At the ML-r²SCAN+U level, PaFeCo4TeCl2O9 (Cc) shows a shear modulus μ of 25.5 GPa.

At the ML-r2SCAN meta-GGA level, GaN(000-1) covered by Nb3Rh shows an interfacial energy of 0.77 J/m2.

According to ML-r2SCAN meta-GGA, the (111) surface of CuSnF6 (P-1) (from the bulk band edges) has a valence band maximum below the vacuum level of 8.15 eV.

According to ML-r²SCAN on a learned potential's paths, interstitial O (O(i)) diffusion in trigonal BaY2O6 (#162) (path: the easiest) has a migration energy of 1.26 eV.